Machine-learning estimates, not calculations

## P63/mmc Ti3SiC2(0001) on I4/mcm Hf2Ge(101)
ML-r²SCAN+rVV10 results
work of separation: 3.62 J/m²

## cubic VH₂(111) on a monoclinic Ni₃Sn₄(100) substrate
ML-r²SCAN+rVV10 results
work of separation: 2.33 J/m²

## Pm-3m LaSn3(110) on R-3m CuInO2(11-20)
ML-r²SCAN+rVV10 results
remark: this method failed a lab check: work of separation
work of separation: 1.76 J/m²

## monoclinic NbAs₂(10-1) on a tetragonal ZrSiS(001) substrate
ML-r²SCAN+rVV10 results
work of separation: 0.72 J/m²